Estimated by a model fitted to DFT

ZrO2 (space group P21/c), Si_int in the 0 charge state, monoclinic / ML-HSE06 / migration barrier 2.23 eV
Si2N2O (space group Cmc21), Ag on interstitial sites in charge state +2, orthorhombic / ML-predicted r2SCAN / migration barrier 0.66 eV
germanium dioxide (space group #136), interstitial vanadium diffusion, rutile, +3 charge state / ML-estimated r2SCAN meta-GGA / migration barrier 1.09 eV
rock-salt MgO, Cu substituting Mg and migrating via a Mg vacancy in charge state -3 / ML-predicted r2SCAN / diffusion barrier 1.89 eV
YF3, interstitial S [0], orthorhombic / ML-r2SCAN / activation energy for migration 0.63 eV
AlN, +1 state of the interstitial P atom, wurtzite / ML-HSE06 / diffusion barrier 1.39 eV
monoclinic HfO2, vacancy-mediated As_O (V_O partner) in charge state -1 / surrogate HSE06 / kinetic barrier to long-range diffusion 3.35 eV
ZnTe (space group F-43m), interstitial titanium diffusion, zinc-blende, charge 0 / ML-predicted r2SCAN / migration barrier 1.13 eV
bixbyite Y2O3, W atom at an interstitial site in the +3 charge state / ML-estimated r2SCAN / hopping barrier for long-range diffusion 2.25 eV
4H-SiC, Au_Si + V_Si complex with charge -2 / estimated r2SCAN / migration barrier 3.43 eV
LiTaO3, As interstitial, q = +5, rhombohedral / ML-r2SCAN / diffusion barrier 2.42 eV
rutile SnO2, Cd_Sn–V_Sn complex [-6] / ML-r2SCAN / kinetic barrier to long-range diffusion 2.22 eV
Al2O3, mobile interstitial P with charge +3, θ-phase / ML-predicted r2SCAN / migration barrier 1.86 eV
zinc-blende InP, Ti on interstitial sites [+1] / estimated r2SCAN / energy barrier for diffusion (excluding formation) 1.33 eV